| Compound | Theory | Remark | Electron barrier [eV] |
|---|---|---|---|
| amorphous B2O3 on GaP | ML-r2SCAN with hybrid band edges | a learned potential made the glass; this method failed a lab check | 3.85 |
| amorphous Er0.7Mg0.3S1.35 on GaN | ML-r2SCAN with hybrid band edges | a learned potential made the glass; this method failed a lab check; 4f levels left out | 0.97 |
| amorphous Al0.8Sr0.2O1.4 on GaN | ML-r2SCAN with hybrid band edges | a learned potential made the glass; this method failed a lab check | 2.40 |
| amorphous La0.9Tm0.1O1.5 on GaN | ML-r2SCAN with hybrid band edges | a learned potential made the glass; this method failed a lab check; 4f levels left out | 1.66 |
| amorphous Be0.8Hf0.2O1.29La0.14 on GaN | ML-r2SCAN with hybrid band edges | a learned potential made the glass; this method failed a lab check | 2.29 |
| amorphous La0.7Al0.3O1.5 on Si | ML-r2SCAN with hybrid band edges | a learned potential made the glass; this method failed a lab check | 1.98 |
| amorphous B2O3 on 4H-SiC | ML-r2SCAN with hybrid band edges | a learned potential made the glass; this method failed a lab check | 3.68 |
| amorphous Y0.7Hf0.3O1.2N0.3 on monolayer WS2 | ML-r2SCAN with hybrid band edges | a learned potential made the glass; this method failed a lab check | 2.74 |
| amorphous Nd0.6Sc0.4O1.29N0.14 on Si | ML-r2SCAN with hybrid band edges | a learned potential made the glass; this method failed a lab check; 4f levels left out | 1.51 |
| amorphous Si0.8Ho0.2O1.9 on 4H-SiC | ML-r2SCAN with hybrid band edges | a learned potential made the glass; this method failed a lab check; 4f levels left out | 2.35 |
| amorphous Ca0.9Hf0.1O1.1 on monolayer WSe2 | ML-r2SCAN with hybrid band edges | a learned potential made the glass; this method failed a lab check | 2.61 |
| amorphous La0.9Hf0.1O1.33N0.15 on monolayer MoTe2 | ML-r2SCAN with hybrid band edges | a learned potential made the glass; this method failed a lab check | 2.76 |
| amorphous Zn0.7Y0.3O1.15 on 4H-SiC | ML-r2SCAN with hybrid band edges | a learned potential made the glass; this method failed a lab check | -1.35 |
| amorphous Ti0.8La0.2O1.63P0.18 on 4H-SiC | ML-r2SCAN with hybrid band edges | a learned potential made the glass; this method failed a lab check | -0.13 |
| amorphous B0.6Ti0.4O1.46N0.16 on 4H-SiC | ML-r2SCAN with hybrid band edges | a learned potential made the glass; this method failed a lab check | 0.41 |
| amorphous BeHfO3 on Si | ML-r2SCAN with hybrid band edges | a learned potential made the glass; this method failed a lab check | 1.87 |
| amorphous Hf0.6Ta0.4O2.2 on GaN | ML-r2SCAN with hybrid band edges | a learned potential made the glass; this method failed a lab check | 1.59 |
| amorphous La2Si2O7 on InGaAs2 | ML-r2SCAN with hybrid band edges | a learned potential made the glass; this method failed a lab check | 3.60 |
| amorphous Hf0.8Ga0.2O1.9 on GaP | ML-r2SCAN with hybrid band edges | a learned potential made the glass; this method failed a lab check | 1.32 |
| amorphous B0.5Ga0.5O0.91N0.39 on 4H-SiC | ML-r2SCAN with hybrid band edges | a learned potential made the glass; this method failed a lab check | 0.66 |
| amorphous Hf2Y2O7 on InAs | ML-r2SCAN with hybrid band edges | a learned potential made the glass; this method failed a lab check | 3.38 |
| amorphous In0.5Ca0.5O1.07N0.12 on GaN | ML-r2SCAN with hybrid band edges | a learned potential made the glass; this method failed a lab check | -0.76 |
| amorphous Ge0.6Hf0.4O1.22N0.52 on InGaAs2 | ML-r2SCAN with hybrid band edges | a learned potential made the glass; this method failed a lab check | 2.00 |
| amorphous Al0.6Ti0.4O1.7 on AlGaAs2 | ML-r2SCAN with hybrid band edges | a learned potential made the glass; this method failed a lab check | 0.45 |